Zn₂SrSe₄(011) (Fmmm)
functional: ML-r2SCAN meta-GGA
DFT-r2SCAN CO adsorption energy: -0.45 eV